Estimated by a model fitted to DFT

Task: estimate the ML-estimated r²SCAN+rVV10 result for tetragonal RbN3(001) grown on orthorhombic BaCeO3(010).
Answer: work of separation 0.76 J/m2

Q: What does ML-estimated r²SCAN+rVV10 give for oP10-CrB4(100) grown on CsCl-type LiTl(100)?
A: The work of separation is 2.78 J/m2.

Task: estimate the ML-estimated r²SCAN+rVV10 result for cubic Cu3Au(100) grown on tetragonal Nb5Te4(110).
Answer: work of separation 1.65 J/m2

Q: What does ML-estimated r²SCAN+rVV10 give for cubic VH2(110) grown on rhombohedral Ba2BiSbO6(11-20) (remark: this method failed a lab check: work of separation)?
A: The work of separation is 2.07 J/m2.

Q: What does ML-estimated r²SCAN+rVV10 give for orthorhombic BaZnOS(011) grown on trigonal CaZn2P2(0001)?
A: The work of separation is 0.81 J/m2.

Q: What does ML-estimated r²SCAN+rVV10 give for trigonal SiTe2(10-10) grown on orthorhombic HfTe5(010)?
A: The work of separation is 0.2 J/m2.

Task: estimate the ML-estimated r²SCAN+rVV10 result for cubic CsF(110) grown on cubic SrZrO3(100).
Answer: work of separation 1.19 J/m2

Task: estimate the ML-estimated r²SCAN+rVV10 result for fcc Pd(100) grown on hexagonal Zr5Si3(0001).
Answer: work of separation 5.09 J/m2

Task: estimate the ML-estimated r²SCAN+rVV10 result for rhombohedral LaCuO3(11-20) grown on cubic HfW2(100).
Answer: work of separation 5.13 J/m2

Task: estimate the ML-estimated r²SCAN+rVV10 result for TiN(001) on B-ended NbB2(0001) (aluminium diboride structure) (remark: this method has passed no lab check, and failed one on pairs that react).
Answer: work of separation 2.08 J/m2

Q: What does ML-estimated r²SCAN+rVV10 give for Fd-3m LaNi2(110) on Pbcn V2C(110)?
A: The work of separation is 3.81 J/m2.

Q: What does ML-estimated r²SCAN+rVV10 give for I41md NbAs(103) on R-3m Pt2Te3(0001)?
A: The work of separation is 0.69 J/m2.

Q: What does ML-estimated r²SCAN+rVV10 give for P4/mmm FePt(101) on Pm-3m Na3OCl(110) (remark: this method failed a lab check: work of separation)?
A: The work of separation is 0.58 J/m2.

Q: What does ML-estimated r²SCAN+rVV10 give for tetragonal CoSn2(101) grown on tetragonal MoSi2(101)?
A: The work of separation is 2.45 J/m2.

Q: What does ML-estimated r²SCAN+rVV10 give for I4/mcm Mo2B(101) on P4/mmm NbIr(110)?
A: The work of separation is 5.55 J/m2.

Task: estimate the ML-estimated r²SCAN+rVV10 result for cubic V3Ge(100) grown on tetragonal W5Si3(100).
Answer: work of separation 3.54 J/m2